interface of InP with In0.5625Al0.3125Ga0.125As grown on Zn0.125Cd0.875Se(001) / ML-HSE06 + SOC (remark: this method failed a lab check) / valence band step from In0.5625Al0.3125Ga0.125As to InP -0.24 eV
monoclinic ReRuOs (space group P21/m) / ML-r²SCAN / G 234 GPa
interface between a-Pr0.8B0.2O1.5 and SiGe3 / ML-r2SCAN with hybrid band edges (remark: a learned potential made the glass; this method failed a lab check; 4f levels left out) / electron injection barrier 2.60 eV
Bi3W on amorphous ZrO2 / ML-r²SCAN (remark: a learned potential made the glass; this method failed a lab check) / effective gate work function φm,eff 4.34 eV
76BaO-19HfO2-5SiO2 glass (mol%) / ML-r2SCAN+rVV10 (remark: a learned potential made the glass) / density ρ 5.98 g/cm^3
Ge44Sb10S46 glass / ML-r2SCAN+rVV10 (remark: a learned potential made the glass) / formation energy relative to the pure elements -0.12 eV per atom
52.8La2O3-33.1SiO2-9.4TeO2-4.7Al2O3 glass (mol%) / ML-r2SCAN+rVV10 (remark: a learned potential made the glass) / density ρ 5.51 g/cm^3
Cs2Li2LaY3Se8 (space group P-1) / ML-r2SCAN+rVV10 / estimated energy gap 2.27 eV
orthorhombic MnIn4GaNi2 (space group Immm) / ML-r²SCAN / ħω_p 4.02 eV
amorphous La54Sn32Fe14 oxide / ML-r2SCAN+rVV10 (remark: a learned potential made the glass) / Young's modulus (Y) 90 GPa
52.3ZrO2-18.8La2O3-15.4Al2O3-13.4HfO2 glass (mol%) / ML-r2SCAN with HSE06's shift (remark: a learned potential made the glass; this method failed a lab check) / estimated Tauc gap energy ET 5.38 eV
tetragonal Mg2Zr3Ta4Ti3N12 (001) surface (space group I-4m2) / an ML model of the study of adsorption in HSE06+D4 (starting from r2SCAN's structures) / HSE06-D4 adsorption energy of OH -1.30 eV
tetragonal Ca6Ga2Ge3P10 (001) surface (space group P41212) / ML-r²SCAN / IP 4.58 eV
Ti-ended TiB2 (0001) with an Ag (001) overlayer / ML-r2SCAN+rVV10 (remark: this method failed a lab check) / W_sep 3.33 J m-2
77TiO2-23BaO glass (mol%) / ML-r2SCAN+rVV10 (remark: a learned potential made the glass) / Young's modulus (Y) 89 GPa
RhGa deposited on Ge (110) / ML-r²SCAN / specific interfacial energy 0.75 J m-2
glassy Zr67Sc18B15 / ML-r²SCAN (remark: a learned potential made the glass; the modulus is about 15% above a fully relaxed glass's) / Young's modulus (Y) 74 GPa
tungsten carbide-structured TaN (10−10) with a K (110) overlayer / ML-r2SCAN+rVV10 (remark: this method failed a lab check) / W_sep 1.07 J m-2
TaPd9Sb2 (space group P4/mmm), (101) surface / ML-RPBE / CO adsorption energy (RPBE) -1.21 eV
interface of ZnMgS (25% Zn) with MgSTe (12.5% Te) grown on GaAs(001) / ML-HSE06 + SOC (remark: this method failed a lab check) / valence band step from MgS0.875Te0.125 to Zn0.25Mg0.75S -0.79 eV
rhombohedral Th2Ti7MoO19 (space group R-3c) / ML-r²SCAN / estimated energy gap 0.00 eV
BeMnGa4Se8 (space group P-4) / ML-HSE / ε_inf 6.42
Ge0.875Sn0.125/Si0.28125Ge0.71875 on Ga0.9375Ba0.0625(001) / ML-HSE06 + SOC (remark: this method failed a lab check) / conduction band step from Ge0.875Sn0.125 to Si0.28125Ge0.71875 0.06 eV
calcite-type NiCO3 / ML-HSEsol / estimated energy gap 5.25 eV